tetragonal indium gallium phosphide InGaP2 (P-4m2), O-on-P substitution (OP) | an ML model of the study of a defect (r²SCAN, against HSE06's band edges) (remark: further charges may be stable) | defect's formation energy in mid-gap, under the growth that favours it 1.74 eV
orthorhombic barium zirconium sulfide (Pnma), La-on-Ba substitution (LaBa), at the allowed chemical potentials that minimize its formation energy | ML-r²SCAN+rVV10 with HSE06 band edges (remark: further charges may be stable) | formation energy with Fermi level in mid gap -0.95 eV
orthorhombic bismuth(III) selenide (Pnma), Nd-on-Bi substitution (NdBi), at the allowed chemical potentials that minimize its formation energy | ML-r²SCAN+rVV10 with HSE06 band edges (remark: further charges may be stable) | formation energy with Fermi level in mid gap 0.24 eV
hexagonal magnesium oxide (P63mc), interstitial O (O_i), at the allowed chemical potentials that minimize its formation energy | ML-r²SCAN with HSE06 band edges (remark: further charges may be stable) | formation energy with Fermi level in mid gap 2.77 eV